# A fitted model's guesses for real and hypothetical materials (not simulated directly)

ZnNa2GeS4 [I-42m]; ML-HSE06; ε_inf: 4.45
orthorhombic K₃TlZn₂Sn₂Te₈ [P222]; ML-r²SCAN; high-frequency dielectric constant ε_∞ (r2SCAN): 7.89
CoTiTaO6 [P42nm]; ML-HSE06; ε_inf: 5.91
tetragonal Ag₂CdI₄ [I4̄2m]; ML-HSE06; ε_inf: 4.24